Values estimated by a neural network for possibly hypothetical materials (not first-principles results):

Crystal  Symmetry  Functional  Phonon contribution to the Helmholtz free energy (T = 50 K) [meV/atom]
La2GeO4Se  Pbcm, orthorhombic  ML-DFT (r2SCAN)  54.4
Sc3ZnN  Cmcm, orthorhombic  ML-DFT (r2SCAN)  44.7